Machine-learning estimates, not calculations

| compound | functional | ideal work of separation [J/m²] |
|---|---|---|
| R-3m BaTiF6(11-20) with a Fm-3m YN(100) overlayer | ML-r2SCAN+rVV10 | 0.75 |
| Pm-3m NiAl(110) on P63/mmc Zr(0001) | ML-r2SCAN+rVV10 | 3.74 |